# ML estimates for materials that may not exist (not calculations)

- HgMg3Si4O12 (space group #5), temp. 300 K: ML-r2SCAN isotopically pure lattice thermal conductivity 4.1 W/(m K)
- CaVNbO6 (space group P-31c), at 300 K: ML-r2SCAN isotopically pure lattice thermal conductivity 2.89 W/(m K)
- KNbGaBO6 (space group #12), temperature: 300: ML-r2SCAN mean lattice thermal conductivity with one isotope of each element at 300 K by the Boltzmann equation in r2SCAN 3.6 W/(m K)
- Ba3SiSe5 (space group #62), temp. 300 K: ML-r2SCAN+rVV10 isotopically pure lattice thermal conductivity 0.74 W/(m K)
- Ba3Al4ZnB2O13 (space group #62), temperature: 300: ML-r2SCAN mean lattice thermal conductivity with one isotope of each element at 300 K by the Boltzmann equation in r2SCAN 2.06 W/(m K)
- C16H14Cl2O3 (space group Fmmm), at 300 K: ML-r2SCAN isotopically pure lattice thermal conductivity 1.49 W/(m K)
- Sr3O2(SO4) (space group #14), temp. 300 K: ML-r2SCAN+U isotopically pure lattice thermal conductivity 1.06 W/(m K)
- scheelite-type CaZnF4, temp. 300 K: ML-r2SCAN isotopically pure lattice thermal conductivity 2.15 W/(m K)
- Sn3Sb4SO14 (space group P21/c): ML-r2SCAN+rVV10 mean lattice thermal conductivity with one isotope of each element at 300 K by the Boltzmann equation in r2SCAN 1.45 W/(m K)
- Mn2ZnO6 (space group #15), temp. 300 K: ML-r2SCAN isotopically pure lattice thermal conductivity 2.57 W/(m K)
- CsSrDySe3 (space group #14), temp. 300 K: ML-r2SCAN isotopically pure lattice thermal conductivity 1.46 W/(m K)
- InSc2P3 (space group Cc), at 300 K: ML-r2SCAN isotopically pure lattice thermal conductivity 8.1 W/(m K)
- NiCa3O4 (space group #8): ML-r2SCAN+rVV10 mean lattice thermal conductivity with one isotope of each element at 300 K by the Boltzmann equation in r2SCAN 7.9 W/(m K)
- Ca7MgO24 (space group #12), temp. 300 K: ML-r2SCAN+U isotopically pure lattice thermal conductivity 2.32 W/(m K)
- Fe2TiGe (space group #225), temperature: 300: ML-r2SCAN+rVV10 mean lattice thermal conductivity with one isotope of each element at 300 K by the Boltzmann equation in r2SCAN 67 W/(m K)
- ScB2AlO6 (space group #15), temp. 300 K: ML-r2SCAN isotopically pure lattice thermal conductivity 17.2 W/(m K)
- Rb4Zr5O12 (space group P-3m1), at 300 K: ML-r2SCAN isotopically pure lattice thermal conductivity 4.1 W/(m K)
- Sr6Mg11F34 (space group #2): ML-r2SCAN mean lattice thermal conductivity with one isotope of each element at 300 K by the Boltzmann equation in r2SCAN 1.92 W/(m K)
- B3GaO6 (space group #148), temp. 300 K: ML-r2SCAN isotopically pure lattice thermal conductivity 9.3 W/(m K)
- Li8TaNb7O24 (space group #146), temp. 300 K: ML-r2SCAN isotopically pure lattice thermal conductivity 3.8 W/(m K)
- Li2Mg3SnP4 (space group #111), temp. 300 K: ML-r2SCAN+rVV10 isotopically pure lattice thermal conductivity 6.1 W/(m K)
- H25C25N9O10 (space group #162), temperature: 300: ML-r2SCAN mean lattice thermal conductivity with one isotope of each element at 300 K by the Boltzmann equation in r2SCAN 1.99 W/(m K)
- RbBaTiTaO6 (space group #146), temp. 300 K: ML-r2SCAN isotopically pure lattice thermal conductivity 4.4 W/(m K)
- BaCd2Pb4O9 (space group #2): ML-r2SCAN mean lattice thermal conductivity with one isotope of each element at 300 K by the Boltzmann equation in r2SCAN 1.42 W/(m K)